Every entry in this file is a machine-learned estimate of what the listed functional would return, not a calculated or measured result. Some random noise has been added.

The short answer is that the ML-estimated r2SCAN segregation energy (final minus initial energy as the dopant leaves the semiconductor interior for the best interface site) for the Bi-on-Si substitution at the junction of amorphous Al0.6Ti0.4O1.7 and silicon(100) (remark: an idealized interface; a learned potential made the glass) is -0.6 eV.
We consider the antimony/germanium(110) interface with interstitial F (remark: an idealized interface), for which the ML-estimated r2SCAN interface segregation energy (lowest-energy interface site minus semiconductor bulk site) is -0.8 eV.
Here the segregation energy per dopant atom for the Mg-on-Si substitution at the interface of YRh on silicon(100) (remark: an idealized interface) is given by ML-estimated r2SCAN as -3.04 eV.
Here the bulk-to-interface transfer energy (dopant energy at the best interface site minus that in the semiconductor) for one Ge atom in place of a host Si atom placed at the cadmium (hcp)-on-silicon(100) interface (remark: an idealized interface) is given by ML-estimated r2SCAN as 0.1 eV.
Within ML-estimated r2SCAN, the energy of segregation (dopant at the optimal interface site minus dopant in the semiconductor) for substitutional Sb on the Si site in the interfacial region of tantalum diboride/silicon(111) (remark: an idealized interface) comes to about -0.58 eV.
For a system consisting of a single Zr interstitial at the interface of TiNi2Ga on silicon(100) (remark: an idealized interface), the ML-estimated r2SCAN segregation energy is -1.69 eV.
The ML-estimated r2SCAN segregation energy (best interface site versus semiconductor bulk, negative values favour pile-up) for the Ge_Si substitutional defect sitting between the La5Si3 film and the silicon(100) surface (remark: an idealized interface) is -0.32 eV.
With ML-estimated r2SCAN, the dopant segregation energy (best interface site relative to the semiconductor interior, negative if the interface is preferred) for an interstitial Al atom at the buried interface of amorphous Ti0.6Zn0.4O1.6-covered SiGe(100) (remark: an idealized interface; a learned potential made the glass) is -5.3 eV.
The ML-estimated r2SCAN functional places the bulk-to-interface transfer energy (dopant energy at the best interface site minus that in the semiconductor) for the iron/germanium(110) heterointerface hosting an interstitial W atom (remark: an idealized interface) at -2.78 eV.
Question: For Bi at a site normally held by Si at the interface between niobium digermanide and SiGe(110) (remark: an idealized interface), what is the interface segregation energy in ML-estimated r2SCAN? Answer: -1.3 eV.
With the ML-estimated r2SCAN functional, the segregation energy per dopant atom for the Pt_i defect at the vanadium (bcc)/germanium(100) interface (remark: an idealized interface) works out to about -3.3 eV.
This section concerns one H atom in an interstitial position sitting between the amorphous AlO1.29N0.14 film and the silicon(100) surface (remark: an idealized interface; a learned potential made the glass), whose segregation energy per atom (most stable interface position minus a position inside the semiconductor) in ML-estimated r2SCAN is -1.0 eV.
Note that the ML-estimated r2SCAN dopant segregation energy (best interface site relative to the semiconductor interior, negative if the interface is preferred) for the erbium/silicon(100) interface with one F atom in an interstitial position (remark: an idealized interface) is -4.3 eV.
With the ML-estimated r2SCAN functional, the segregation energy per dopant atom for a substitutional Be atom at the junction of amorphous La0.9Ga0.1O1.5 and SiGe(100) (remark: an idealized interface; a learned potential made the glass) works out to about -0.6 eV.
For a system consisting of substitutional Bi at the interface between amorphous hafnium titanate and silicon(100) (remark: an idealized interface; a learned potential made the glass), the ML-estimated r2SCAN best-site segregation energy (interface minus semiconductor interior) is -0.5 eV.
